Machine-learning estimates, not calculations

With ML-HSE06, we obtain for a nearest-neighbor pair of interstitial Ni and a Sc atom occupying a Si site in 4H-SiC a binding energy (positive if they attract) (Fermi level at mid-gap) of 0.6 eV. Calculations on a single Mo atom replacing Ga adjacent to a vacancy left by a missing Ga atom in wurtzite GaN with ML-HSE06 yield a binding energy (Fermi level at mid-gap) of 2.66 eV. Calculations on Ti on the Zn sublattice immediately neighbouring an interstitial Co atom in zinc-blende ZnTe with ML-predicted HSE06 yield a binding energy (positive if they attract) (Ti_Zn(+2) + Co_i(+1) → Ti_Zn–Co_i(+3)) of -0.62 eV. Calculations on a single Li atom replacing In immediately neighbouring the F interstitial in bixbyite In2O3 with ML-estimated HSE06 yield a binding energy of the neutral pair of 1.2 eV.